## amorphous Cu75Nb25 oxide
ML-r2SCAN+rVV10 results
remark: a learned potential made the glass
elastic modulus (E): 73 GPa